amorphous Mg49La25Ta14Sb12 oxide
functional: ML-r2SCAN
remark: a learned potential made the glass
predicted bandgap energy with band tails included: 3.7 eV

a-Si0.58Mg0.42O0.79N0.527
functional: ML-r2SCAN
remark: a learned potential made the glass
predicted bandgap energy with band tails included: 3.2 eV